formula & space group & system & functional & result \\
\hline
TaSc$_2$ intermetallic & P6$_4$22 & - & ML-r²SCAN & mean linear thermal expansion at 300 K 8.1 ppm/K \\
Au & Fm-3m & dilute Si solute & ML-r²SCAN & heat of solution from its element 0.98 eV \\